Estimates from a network trained on simulations for possibly hypothetical materials

compound  method  remark  result
P31c Si3N4(10-10) on Pnma YF3(010)  ML-r²SCAN+rVV10 with HSE06 band edges  -  valence band discontinuity ΔEv (positive if higher in Si3N4) 4.61 eV
orthorhombic Cs2S3(110) grown on cubic LiCl(100)  ML-r²SCAN+rVV10 with HSE06 band edges  -  valence band discontinuity ΔEv (positive if higher in Cs2S3) 3.52 eV
hexagonal K3P(10-10) grown on cubic BaO(100)  ML-r²SCAN+rVV10 with HSE06 band edges  -  valence band discontinuity ΔEv (positive if higher in K3P) 1.70 eV
rhombohedral KSmS2(10-14) grown on cubic InSb(110)  ML-r²SCAN+rVV10 with HSE06 band edges  4f levels left out  valence band discontinuity ΔEv (positive if higher in KSmS2) -1.72 eV